orthorhombic BeZn5Co4S8O4 [Imm2], (0 1 1) surface by ML-r²SCAN+rVV10 -> surface energy 0.94 J/m²
cubic thallium gallium nitride (TlGa15N16) [Im-3m] by ML-r²SCAN -> shear modulus 137 GPa
Zn12Cu6Sn [Im-3] by ML-r²SCAN -> plasma frequency 5.33 eV
monoclinic sodium titanium iodide (NaTiI4) [P2/m] by ML-r²SCAN+U+rVV10 -> predicted band gap 1.34 eV